# ML estimates

formula & symmetry & system & functional & remark & result \\
\hline
Li₂CaO₂ & P3̄m1 & - & ML-DD-RSH-CAM & - & predicted VBM–CBM gap 8.38 eV \\
HfB₂ & P6/mmm & (101̄1) facet & ML-RPBE & - & Ead of O using RPBE -1.96 eV \\
F-43m AgI(110) on F-43m ZnTe(110) & - & - & ML-r²SCAN+rVV10 & this method failed a lab check & work per unit area to separate the interface into two free surfaces 0.52 J/m2 \\
amorphous Cu45Ti42Ta13 oxide & - & - & ML-r²SCAN with HSE06's shift & a learned potential made the glass; this method failed a lab check & predicted Tauc gap 3.83 eV \\